Surrogate-model predictions for possibly hypothetical materials

With ML-HSE06, we obtain for a-As₀.₃Sb₀.₂₉Se₀.₄₁ (remark: a learned potential made the glass) an estimated band gap excluding tail states of 1.69 eV.